Estimated by a model fitted to DFT

estimated r²SCAN+rVV10 gives the cubic SrTl(110)/monoclinic aluminum niobate (001) interface (remark: this method failed a lab check: work of separation) an interfacial work of separation of 0.76 J m-2. estimated r²SCAN+rVV10 predicts that the silica(110) (I-42d)/tetragonal AgYTe2(100) interface has an interfacial work of separation of 1.36 J m-2.